Machine-learning estimates, not calculations

Within ML-HSE06, a complex of N replacing a C atom and an O_C substitution in C in Fd-3m is found to have a neutral binding energy of 3.74 eV.
Within ML-estimated HSE06, a Mn atom at an interstitial site beside Zr in place of one Hf atom in polar orthorhombic HfO2 is found to have a pair binding energy (Zr_Hf(0) + Mn_i(+3) → Zr_Hf–Mn_i(+3)) of 0.07 eV.
Within ML-predicted HSE06, Ta on Ga's site next to Ti on Ga's site in beta-Ga2O3 is found to have an equilibrium binding energy at mid-gap of -0.61 eV.
As on Sn's site next to F on O's site in rutile SnO2 was studied in surrogate HSE06, where its binding energy (positive if they attract) (between neutral defects) equals 1.13 eV.
Within ML-HSE06, Sb on the Al sublattice next to substitutional Te on the As site in B3 AlAs is found to have a binding energy for Sb_Al(0) + Te_As(+1) + e⁻ → Sb_Al–Te_As(0) of 0.39 eV.
Within surrogate HSE06, a Se atom occupying a Si site beside Ga on the Si site in c-Si is found to have a complex binding energy for total charge +1 of 1.41 eV.
Re on Si's site next to interstitial O in β-Si3N4 was studied in ML-predicted HSE06, where its equilibrium binding energy at the conduction band's bottom equals -1.01 eV.
The nearest-neighbour pair of a single Nb atom replacing W and a single Na atom replacing W in tungstenite (WS2) in P63/mmc was studied in estimated HSE06, where its binding energy of the pair in charge state -2 equals -0.19 eV.
Fluorine at a carbon site next to a potassium interstitial in 4H-SiC in P63mc was studied in ML-predicted HSE06, where its charge-neutral pair binding energy equals 2.04 eV.
Within surrogate HSE06, the S_N-C_i complex in wurtzite GaN is found to have a binding energy of the pair in charge state +2 of -0.95 eV.
Within surrogate HSE06, a complex of Si at a site normally held by O and one Mn atom in an interstitial position at nearest-neighbour separation in wurtzite ZnO in P63mc is found to have an energy lowering upon pairing, Si_O(0) + Mn_i(+1) → Si_O–Mn_i(+1) of 1.01 eV.
Within ML-predicted HSE06, the 1NN complex of one Lu atom in place of a host La atom with the Ba-on-Al substitution in rhombohedral LaAlO3 is found to have a binding energy (positive if they attract) (between neutral defects) of 0.46 eV.
Within estimated HSE06, Se at a site normally held by O next to Sc at a site normally held by Zr in baddeleyite (ZrO2) is found to have a binding energy (positive if they attract) (Fermi level at the conduction band's bottom) of 0.23 eV.
Within ML-estimated HSE06, Ba at a site normally held by Zn as a nearest neighbour of Ag occupying one Zn site in zinc-blende ZnS is found to have a binding energy for E_F pinned at mid-gap of 0.07 eV.